## trigonal BeSrO₂ (P3₁21)
ML-DFT-r2SCAN results
max. thickness-shear k²: 3 %

## rhombohedral Ni₂CuSc₃Hf₂Ba₂ (R3m)
ML-r2SCAN+rVV10 results
minimum Drude plasma frequency over polarization directions: 1.3 eV

## trigonal PdO₂ (P3̄m1)
ML-r2SCAN+rVV10 results
V/N: 11 Å^3/atom

## monoclinic RuTi₂O₆ (P2₁/c)
ML-r2SCAN+U results
modulus of elasticity: 266 GPa